Estimated by a model fitted to DFT

Calculations on P63/mmc PtSb(10-11) on Pm-3m BaMoO3(100) with ML-estimated r2SCAN+rVV10 yield a W_sep of 1.42 J m-2.
Calculations on WTe2(001) grown on Ta2N(10-10) with ML-estimated r2SCAN+rVV10 yield a W_sep of 1.35 J m-2.